Machine-learning estimates, not calculations

crystal	space group	case	functional	remark	result
3C-SiC	F-43m	Br on C's site next to a vacancy of C	surrogate HSE06	shallow levels aren't counted	(0/+) level's depth below the conduction band minimum 0.07 eV
polar orthorhombic hafnium dioxide	#29	Al_Hf–Nb_Hf	ML-predicted HSE06	-	binding energy for neutral defects (isolated defects minus complex) 3.21 eV
alpha-Al2O3	R-3c	As on Al's site next to S on O's site	ML-predicted HSE06	shallow levels aren't counted	(+/2+) level relative to the valence band maximum 3.88 eV